SiHBr in P21/m, (10-2) surface | ML-r2SCAN meta-GGA | ionization potential: 6.09 eV
SrSn0.5Ti0.5O3/SrSnO3 heterojunction on LaInO3(001) | an ML model of a dielectric-dependent hybrid + SOC (remark: this method failed a lab check) | hole barrier from the first layer into the second: 0.37 eV
C in P63/mmc, dilute N solute on C's site | ML-r²SCAN+rVV10 | heat of solution from its element: 1.02 eV
CuZn2InS4 in I-42m, (001) surface, from the bulk band edges | ML-r2SCAN meta-GGA | ionization potential: 4.98 eV